Rough figures, taken from calculations and perturbed at random.

If you need the change in electron barrier height (ΔΦB,n) for Sb_Ge in the amorphous layer of the a-Ti0.50(Si,Ge)0.50/Si0.5Ge0.5 contact (sample 11, site 3, neighbors: 1 Ti + 3 Ge), approximate HSE06 + SOC gives about -0.14 eV.
For the change in electron barrier height (ΔΦB,n) of the Al-on-Si defect in atomic layer 2 (site 3, next to 4 Si atoms) of the Si/amorphous Ni0.50Si0.50 junction, sample 4, approximate HSE06 + SOC (Ansatz) yields about 0.42 eV.
Within approximate r²SCAN (VASP, relaxed), the change in electron barrier height (ΔΦB,n) for wide sample 6 of the contact of amorphous Ti0.50(Si,Ge)0.50 on Si0.5Ge0.5 with Ge replaced by Sb at plane 3, site 5 (1 Ge and 3 Si neighbours) comes to about -0.4 eV.
For substitutional P on Si site 1 (2 Ge and 2 Si neighbors) in layer 3 of the a-Ti0.50(Si,Ge)0.50/Si0.5Ge0.5 interface (sample 1), approximate r²SCAN (VASP, relaxed) gives the change in electron barrier height (ΔΦB,n) as about -0.48 eV.
Method: approximate r²SCAN (VASP, relaxed); property: change in electron barrier height (ΔΦB,n); structure: the Sb-for-Si substitution in layer 2 of wide a-Ti0.50(Si,Ge)0.50/Si0.5Ge0.5 interface sample 7 (site 2, NN: 2 Ge + 2 Si); value: about -0.19 eV.
